{"compound": "melt-quenched amorphous tantalum strontium oxide (Ta0.81Sr0.19O2.215)", "method": "ML-r2SCAN+rVV10", "remark": "a learned potential made the glass", "modulus of elasticity in tension [GPa]": 81}
{"compound": "melt-quenched amorphous SiZrON (18.3 at.% Si, 17.6 at.% Zr, 48.7 at.% O and 15.4 at.% N)", "method": "ML-r2SCAN+rVV10", "remark": "a learned potential made the glass", "modulus of elasticity in tension [GPa]": 118}